Estimates for ideal, clean interfaces

With ML-predicted r2SCAN+rVV10, we obtain for I-42m V3S(110) on Fm-3m InTe(100) a separation work of 1.68 J m⁻².